A fitted model's guesses.

With ML-r2SCAN, we obtain for La4Pd [Fmmm] a universal elastic anisotropy index of 0.59. Calculations on Pd3Pt3Ge2 [Pmmm] with ML-r2SCAN yield a universal elastic anisotropy index of 0.40. Calculations on HfTi5P6 [C2/m] with ML-r2SCAN yield a universal elastic anisotropy index of 0.85. Calculations on CrSi2Pd2Pt [P-62m] with ML-r2SCAN yield a universal elastic anisotropy index of 0.55. With ML-r2SCAN+rVV10, we obtain for Ca3InP [C2/m] a universal elastic anisotropy index of 2.44. Calculations on V14TaSc [P4/mmm] with ML-r2SCAN yield a universal elastic anisotropy index of 0.81. Calculations on GdNiB5O10 [Ibam] with ML-r2SCAN yield a universal elastic anisotropy index of 1.52. With ML-r2SCAN, we obtain for IrPt2Zn3 [Cmmm] a universal elastic anisotropy index of 0.78.